CaAl₂Se₂F₄ in I4/mmm was studied in ML-r2SCAN, where its electron effective mass equals 0.41 m_e.